According to ML-r2SCAN+rVV10 with HSE06 band edges, the rutile RuO₂ (100)/cubic PbS (110) interface (remark: this method failed a lab check) has an n-type Schottky barrier height of 0.3 eV.

At the ML-r2SCAN+rVV10 level, AgBTeSe (No. 24) shows a m_e* of 0.3 m_0.

According to ML-r2SCAN+rVV10 with HSE06 band edges, the fcc Ag (100)/trigonal CaCd₂Sb₂ (0001) interface, fit 3 (remark: this method failed a lab check) has an n-type Schottky barrier height of 0.5 eV.

According to ML-r2SCAN+rVV10, phase III KNO₃ (112̄0) grown on trigonal BaMg₂Bi₂ (0001) (remark: this method failed a lab check) has a separation work of 0.5 J m⁻².